Surrogate-model predictions

cubic LaRh2(110)/orthorhombic gadolinium aluminate (100) junction | ML-estimated r2SCAN+rVV10 (remark: this method failed a lab check: work of separation) | work of separation per unit area 1.88 J/m2
trigonal discandium carbide (0001)/trigonal tin diselenide (0001) junction | ML-estimated r2SCAN+rVV10 (remark: this method failed a lab check: work of separation) | work of separation per unit area 3.12 J/m2
tetragonal titanium aluminide (110)/body-centered tetragonal indium(001) junction | ML-estimated r2SCAN+rVV10 | work of separation per unit area 1.98 J/m2
C2/m CuAl(11-2) on C2/m BaBiO3(010) | ML-estimated r2SCAN+rVV10 (remark: this method failed a lab check: work of separation) | work of separation per unit area 2.84 J/m2
Fm-3m Rb2O(100) on Fm-3m Li3Sb(100) | ML-estimated r2SCAN+rVV10 | work of separation per unit area 1.34 J/m2
R32 Ni3S2(21-31) on Pnnm CuSe2(010) | ML-estimated r2SCAN+rVV10 | work of separation per unit area 0.47 J/m2
Pm-3m TmIn3(110) on Fd-3m ZnAl2O4(110) | ML-estimated r2SCAN+rVV10 (remark: this method failed a lab check: work of separation) | work of separation per unit area 1.72 J/m2
Fm-3m NbC(100) on I4/mmm Bi2O2Te(101) | ML-estimated r2SCAN+rVV10 (remark: this method failed a lab check: work of separation) | work of separation per unit area 0.76 J/m2
orthorhombic hafnium disilicide (010)/cubic niobium monoxide (100) junction | ML-estimated r2SCAN+rVV10 | work of separation per unit area 3.91 J/m2
cubic MgAg(100)/monoclinic tantalum triselenide (001) junction | ML-estimated r2SCAN+rVV10 | work of separation per unit area 1.45 J/m2
P63/mmc Ti2GaN(10-11) on P4/mmm MnGa(001) | ML-estimated r2SCAN+rVV10 | work of separation per unit area 3.29 J/m2
AlB2-type ThNi2(10-11)/cubic sodium chloride (110) junction | ML-estimated r2SCAN+rVV10 (remark: this method failed a lab check: work of separation) | work of separation per unit area 0.66 J/m2